crystal & space group & system & functional & E_form [eV] \\
\hline
hexagonal Sc3CuSnS7 & #173 & neutral tin vacancy, Sn-rich regime & ML-DFT-r2SCAN & 3.13 \\